Estimates from a network trained on simulations for materials that may not exist (not first-principles results)

| formula | method | free energy of solute segregation to grain boundaries [eV] |
|---|---|---|
| Mg in Ag at 900 K | ML-r2SCAN | -0.1 |
| O in Al at 900 K | ML-r2SCAN | -0.3 |
| V in Pt at 700 K | ML-r2SCAN | 0.0 |
| Ni host with H solute at T = 750 K | ML-r2SCAN | -0.3 |